# Learned estimates of DFT results for real and hypothetical materials

Task: estimate the ML-r²SCAN result for one thallium and one aluminum atom with their lattice sites swapped in TlAlO2 (R-3m) (charge: 0).
Answer: ΔE for site exchange of a nearby atom pair 5.04 eV

Task: estimate the ML-r²SCAN result for one ruthenium and one titanium atom with their lattice sites swapped in TiRuGe (P-62m) (charge: 0).
Answer: ΔE for site exchange of a nearby atom pair 1.55 eV